1. Te in Cu at 850 K: ML-r2SCAN meta-GGA grain boundary segregation free energy -0.92 eV
2. Co₂TaGe (No. 139): ML-r2SCAN meta-GGA Drude plasma energy ħΩ_p 3.46 eV
3. Bi6AlTe (R-3), (21-31) surface: ML-r2SCAN meta-GGA specific surface energy 0.25 J m⁻²
4. Ac₃BeAlS₇ (No. 173), Li_Be center: ML-r2SCAN with HSE06 band edges (remark: further charges may be stable) ε(+/0) − Ev 0.53 eV
5. Ga₁₃Al₂(2 1 2) slab (No. 2): ML-r2SCAN meta-GGA work function φ 4.19 eV
6. BiScO₃/Ba₀.₅Pb₀.₅ZrO₃ interface on a (001) SrHf₀.₅Sn₀.₅O₃ substrate: an ML model of a dielectric-dependent hybrid + SOC (remark: this method failed a lab check) valence band discontinuity ΔEv (positive if higher in the first layer) 0.12 eV
7. PbTiO₃/BiAl₀.₂₅Sc₀.₇₅O₃ interface on a (001) BaTiO₃ substrate: an ML model of a dielectric-dependent hybrid + SOC (remark: this method failed a lab check) conduction band discontinuity ΔEc (positive if higher in the second layer) 0.81 eV
8. TiPd2 (P-3m1): ML-r2SCAN meta-GGA intrinsic resistivity at 300 K 27.9 uOhm cm
9. TaV₃O₁₀(0 0 1) slab (No. 115): an ML model of the study of adsorption in HSE06+D4 (starting from r2SCAN+rVV10's structures) H adsorption energy (HSE06+D4) -1.08 eV
10. Li₃PuO₄ (No. 139), Mn_Li center: ML-r2SCAN with HSE06 band edges (remark: further charges may be stable) ε(+/0) − Ev 2.64 eV
11. PbHf₂O₅ (No. 65): ML-r2SCAN and HSE06 static dielectric constant 57.0
12. I4/mmm MoSi₂(101) on a P6₃/mmc Ru(101̄1) substrate, coincidence cell 4: ML-r2SCAN+rVV10 (remark: this method failed a lab check) interface separation energy 4.90 J m⁻²
13. W-Ta-Cu glass (19 at.% Ta and 9 at.% Cu, balance W): ML-r2SCAN meta-GGA (remark: a learned potential made the glass; the modulus is about 15% above a fully relaxed glass's) E-modulus 198 GPa
14. MnFe₂B₃ (No. 82): ML-r2SCAN meta-GGA predicted band-gap energy 0.00 eV
15. amorphous La43B43Al14 oxide: ML-r2SCAN with HSE06's shift (remark: a learned potential made the glass; this method failed a lab check) predicted Tauc gap 6.18 eV
16. Bi3S2 (I4/mmm), Bi and S on each other's sites, charge: 0: ML-r2SCAN+rVV10 energy cost of swapping two nearby atoms 0.43 eV
17. a-Tm₀.₉Al₀.₁O₁.₅/Ga₂AsSb: ML-r2SCAN with hybrid band edges (remark: a learned potential made the glass; this method failed a lab check; 4f levels left out) conduction-edge offset (insulator minus the semiconductor) 2.43 eV
18. TaNiRuIr (No. 47), Ni/Ru site exchange, charge: 0: ML-r2SCAN meta-GGA energy cost of swapping two nearby atoms -0.03 eV
19. Cu3NbSe2S2 (Cmm2), Mg on Cu's site: ML-r2SCAN with HSE06 band edges (remark: further charges may be stable) ε(+/0) − Ev 1.62 eV
20. AlLaON glass (38.2 at.% Al, 5.2 at.% La, 39.6 at.% O and 17 at.% N): ML-r2SCAN+rVV10 (remark: a learned potential made the glass) mass density 3.67 g/cm3
21. CaTiAs8Pd3 (C2/c): ML-r2SCAN meta-GGA predicted band-gap energy 0.00 eV
22. KTa0.75Nb0.25O3/KNbO3 on La0.5Bi0.5Al0.5Sc0.5O3(001): an ML model of a dielectric-dependent hybrid + SOC (remark: this method failed a lab check) valence band discontinuity ΔEv (positive if higher in the first layer) -0.13 eV
23. Ca2LaNbO6 (C2/m), neutral O vacancy, O-rich: ML-r2SCAN meta-GGA formation enthalpy 6.50 eV
24. InP/In₀.₁₂₅Al₀.₈₇₅P₀.₁₈₇₅Sb₀.₈₁₂₅ interface on a (001) GaSb substrate: ML-HSE06 + SOC (remark: this method failed a lab check) conduction band discontinuity ΔEc (positive if higher in the second layer) 0.80 eV
25. Ga8SbAs7 (F-43m), Ti on Sb's site: ML-HSE06 hybrid DFT (remark: further charges may be stable) ε(0/-) − Ev 0.21 eV
26. MgBeTe2 (R3m), (40-41) surface, from the bulk band edges: ML-HSE06 hybrid DFT E_vac − E_VBM 5.88 eV
27. AgPtAsS₂ (No. 36): ML-r2SCAN meta-GGA formation energy from the elements -0.37 eV atom⁻¹
28. Na₃YNb₂O₈ (No. 15): ML-HSE06 hybrid DFT predicted band-gap energy 5.92 eV
29. SnO3 (P-421m): ML-r2SCAN+rVV10 (remark: without LO-TO splitting) top zone-centre optical mode 925 cm-1
30. Bi₂ZnCrO₆ (No. 1): ML-r2SCAN+U conduction-band effective mass 2.9 m_e
31. Mg₃TiO₅ (No. 67): ML-r2SCAN meta-GGA mh* 1.86 m_e
32. BiGa₂O₅ (No. 15): ML-HSE06 hybrid DFT predicted band-gap energy 1.26 eV